Neural-network predictions for materials that may not exist (not simulated directly).

Task: estimate the ML-r2SCAN, quasi-harmonic to first order result for orthorhombic Co12Ge5Sn5 (Ibam).
Answer: mean linear thermal expansion coefficient at 300 K from r2SCAN 13.6 10⁻⁶/K

Q: What does ML-r2SCAN, quasi-harmonic to first order give for ScHf3C4 (Pm-3m)?
A: The mean linear thermal expansion coefficient at 300 K from r2SCAN is 5.8 10⁻⁶/K.